Ag2In2Te3S in C2, evaluated at temperature T = 300 K by ML-r²SCAN+rVV10 -> phononic part of the thermal conductivity 0.8 W/(m K)